Calculated results with some random noise added

formula  case  method  (+/0) charge transition level below the CBM [eV]
monoclinic HfO2  Ti substituting for Hf  approximate HSE06  5.32